# Approximate values from a learned model for possibly hypothetical materials

Calculations on SrSn0.25Ti0.75O3/PbZr0.25Sn0.75O3 on BaTiO3(001) with an ML model of a dielectric-dependent hybrid+SOC (remark: this method failed a lab check) yield a conduction band offset ΔE_c (positive if lower in SrSn0.25Ti0.75O3) of 0.23 eV.
With an ML model of a dielectric-dependent hybrid+SOC, we obtain for the PbTiO3/KNb0.5Ta0.5O3 heterojunction, coherently strained to (001)-oriented KNbO3 (remark: this method failed a lab check) a conduction band offset ΔE_c (positive if lower in PbTiO3) of -0.17 eV.
Calculations on the Pb0.5Ca0.5HfO3/Sr0.5Ca0.5Zr0.75Ti0.25O3 heterojunction, coherently strained to (001)-oriented BaSnO3 with an ML model of a dielectric-dependent hybrid+SOC (remark: this method failed a lab check) yield a conduction band offset ΔE_c (positive if lower in Ca0.5Pb0.5HfO3) of -0.96 eV.
With an ML model of a dielectric-dependent hybrid+SOC, we obtain for the Ba0.5Pb0.5Ti0.5Ge0.5O3/BaGe0.5Sn0.5O3 heterojunction, coherently strained to (001)-oriented PbHf0.25Sn0.75O3 (remark: this method failed a lab check) a conduction band offset ΔE_c (positive if lower in Ba0.5Pb0.5Ti0.5Ge0.5O3) of -2.41 eV.